ML estimates (not simulated directly):

At the ML-HSE06 level, RbAgGeO<sub>3</sub> (C2/c) shows an estimated energy band gap of 2.89 eV.